1. LaNi₂(110)/TaON(100) junction: ML-r²SCAN+rVV10 (remark: this method failed a lab check) W_sep 2.2 J m-2
2. Ca₂SiSe₄ (Fd3̄m): ML-r²SCAN and r²SCAN+rVV10 static dielectric constant κ 10
3. lanthanum orthoborate (LaBO₃) (P2₁/m): ML-r2SCAN meta-GGA clamped-ion dielectric permittivity ε(∞) 3.5
4. ZnSr₂Sb₂ (Ibam): ML-r²SCAN+rVV10 electron effective mass 0.5 m_e
5. amorphous Sn56Ga30W14 oxide: ML-r2SCAN meta-GGA (remark: a learned potential made the glass) low-frequency dielectric constant 14
6. Hg9Mo2Ge4F24 (P-1), (11-1) surface: ML-r²SCAN+D4 specific surface energy 0.3 J m-2
7. a-SiAlYOxNy (Si:Al:Y = 79:15:6, O:N = 54:46): ML-r²SCAN with HSE06's shift (remark: a learned potential made the glass; this method failed a lab check) estimated optical gap E_opt from Tauc extrapolation 5.0 eV
8. Ti solute in Ru at 450 K: ML-r2SCAN meta-GGA Gibbs free energy of grain boundary segregation -0.3 eV
9. amorphous Ge27Sb2Te64In7: ML-r²SCAN+rVV10 (remark: a learned potential made the glass) elastic modulus 23 GPa
10. BaSr2GaO4F (I4/mcm): ML-r2SCAN meta-GGA static dielectric constant κ 14
11. P21/c XeF4(11-1) on P63/mmc BaNiO3(10-10): ML-r²SCAN+rVV10 with HSE06 band edges barrier height for holes going from the film to the substrate -2.2 eV
12. TaSr₃F₁₁ (P1̄): ML-r²SCAN+rVV10 heat of formation -3.9 eV/atom